Surrogate-model predictions

wurtzite GaN in P63mc, Ag occupying one Ga site and one In atom in place of a host Ga atom side by side
functional: ML-predicted HSE06
binding energy of the -1 complex: 0.02 eV

monoclinic HfO2, lithium atom occupying a hafnium site paired with an extra, interstitial nitrogen atom
functional: ML-HSE06
defect-pair binding energy for Li_Hf(-3) + N_i(-1) → Li_Hf–N_i(-4): -0.21 eV

4H-SiC, Se atom occupying a C site beside S on the C site
functional: ML-predicted HSE06
complex binding energy, S_C(+2) + Se_C(+2) → S_C–Se_C(+4): -1.77 eV

α-quartz SiO2, Ag on Si's site next to Ge on Si's site
functional: estimated HSE06
binding energy (positive if they attract) (Fermi level at mid-gap): 0.14 eV

Hf0.5Zr0.5O2 in hafnia's polar orthorhombic form, with Hf and Zr in alternate (001) planes, Li_Zr-Mg_Zr pair
functional: ML-HSE06
binding energy (positive if they attract) (Li_Zr(-3) + Mg_Zr(-2) → Li_Zr–Mg_Zr(-5)): -0.73 eV

alpha-Al2O3 in R-3c, F on O's site next to Ta on Al's site
functional: ML-predicted HSE06
energy gain upon F_O(-1) + Ta_Al(-2) → F_O–Ta_Al(-3): 2.67 eV

2H-MoS2 in P63/mmc, complex of a single Se atom replacing S and a single Sr atom replacing Mo at nearest-neighbour separation
functional: ML-predicted HSE06
complex binding energy for total charge 0: 0.19 eV

rutile GeO2 in P42/mnm, Si occupying one Ge site and Sr substituting for Ge side by side
functional: surrogate HSE06
binding energy (positive if they attract) (Fermi level at mid-gap): 0.21 eV

cubic diamond (C), Ag on C's site next to N on C's site
functional: estimated HSE06
binding energy with pair and constituents neutral: 5.58 eV

monoclinic ZrO2 in P21/c, complex of substitutional As on the Zr sublattice and a Hf_Zr substitution
functional: surrogate HSE06
fixed-charge binding energy for As_Zr(+1) + Hf_Zr(0) → As_Zr–Hf_Zr(+1): 0.03 eV

bixbyite In2O3, O interstitial beside a S atom occupying an O site
functional: ML-estimated HSE06
neutral complex dissociation energy: 0.95 eV

beta-Si3N4, one Mn atom in an interstitial position directly beside substitutional P on the N site
functional: ML-predicted HSE06
binding energy (positive if they attract) (Fermi level at mid-gap): 0.83 eV